Approximate values: calculated results with some random noise added.

At the approximate HSE06 + spin-orbit coupling level, the CBM of Hg0.5Mg0.5Se relative to Zn0.125Cd0.875Se for a ZnxCd1−xSe (x = 0.125)/HgxMg1−xSe (x = 0.5) heterostructure, strained to GaSb (001) is 0.09 eV.
In the case of the complex formed by a F interstitial defect and a H interstitial defect in diamond-cubic germanium (Fd-3m), the complex binding energy (positive = bound) for neutral pair from neutral constituents from approximate HSE is 2.08 eV.
With exchange and correlation described by approximate r²SCAN, the upper limit of the migration energy for three-dimensional diffusion for interstitial As (As_i) diffusion in bulk 2H-tungsten(IV) selenide (P63/mmc, neutral charge state, unpaired electrons: 1) is 2.54 eV.
Property: segregation energy with respect to a bulk site; system: an atom of sulfur inserted among 4 Ti, 2 Ge and 1 Si neighbours in a void of the amorphous Ti0.62(Si,Ge)0.38 contact film on Si0.5Ge0.5 (sample no. 4, site no. 1); approximate r2SCAN (Ansatz, on VASP's structure, k points: 4) value: about -2.9 eV.
The approximate r²SCAN prediction for the trap level E_t − E_v (2+/+) of the complex formed by substitutional S and an O interstitial defect in diamond-cubic germanium (Fd-3m) is 0.36 eV.
The approximate HSE06 + spin-orbit coupling result for the VBM of In0.3125Al0.375Ga0.3125As0.25Sb0.75 relative to InAs of an In0.3125Al0.375Ga0.3125As0.25Sb0.75/InAs heterostructure, strained to InAs (001) is 0.3 eV.
Approximate HSE puts the impurity energy in bulk germanium relative to bulk silicon for bismuth occupying Ge or Si lattice sites at the interface of germanium on (001)-oriented silicon (1.69×10¹⁴ cm⁻²) at 0.2 eV.
Approximate HSE predicts the complex binding energy (positive = bound) for (Se_Si–Zn_Si)⁰ formed from Se_Si⁺ + Zn_Si⁻ for the complex formed by substitutional Se and substitutional Zn in diamond cubic elemental silicon (Fd-3m) to be about 2.32 eV.
The approximate HSE result for the segregation energy relative to bulk silicon of Li as an interstitial at the interface of Ge on Si(111) (1.95×10¹⁴ per cm²) is about 0.08 eV.
For the complex formed by a Mg dopant on a Hf site and a Ti dopant on a Hf site in ordered Hf0.5Zr0.5O2 (Pc, alloy in an ordered configuration) (remark: the host may rearrange around Mg_Hf–Ti_Hf(+2); the host may rearrange around Mg_Hf–Ti_Hf(+1)), the trap level E_t − E_v (2+/+) expected from approximate HSE is about 0.55 eV.
With approximate r2SCAN+rVV10 with HSE06 band edges, the p-type Schottky barrier height for the Cu2GeTe3(010)/ZnP2(001) interface (remark: this method failed a lab check: a barrier's change between two metals on one substrate) is about 0.75 eV.
Turning to diffusion of the Au_Co-Va_Co complex in hcp cobalt metal (P63/mmc), the approximate r²SCAN diffusional activation energy amounts to about 2.5 eV.
The approximate r2SCAN+rVV10 with HSE06 band edges data give the VBM of Ag2SeO4 relative to AlGaAs2 for Fddd Ag2SeO4(011) on P-4m2 AlGaAs2(100) [zincblende (110)] as about -2.20 eV.
In the case of the complex formed by a Sr dopant on a Hf site and a W dopant on a Hf site in ordered Hf0.5Zr0.5O2 (Pc, alloy in an ordered configuration) (remark: the host may rearrange around Sr_Hf–W_Hf(+2)), the trap level E_t − E_v (2+/0) from approximate r²SCAN is 0.18 eV.
For a system consisting of C on O's site in monoclinic ZrO2 (P21/c), the approximate r²SCAN metastable acceptor ionization energy (0/−) is about 2.1 eV.
The approximate HSE06 + spin-orbit coupling result for the CBM of AlAs relative to In0.1875Ga0.8125As0.75P0.25 of an In0.1875Ga0.8125As0.75P0.25/AlAs heterostructure, strained to In0.5Al0.5P (001) is 0.1 eV.
